Within ML-r2SCAN+rVV10, AuNaAl2Te4 in I-4 is found to have a r2SCAN-BTE orientationally averaged lattice thermal conductivity at 300 K in the isotopically pure limit of 0.42 W/m-K.